KNi2In9 (10-10) surface [P6/mmm]
functional: ML-r2SCAN+rVV10
work function Φ: 3.63 eV